Estimated by a model fitted to DFT

Formula; Method; W_sep [J/m2]
orthorhombic KO(010) on top of orthorhombic YF3(010); surrogate r²SCAN+rVV10; 0.32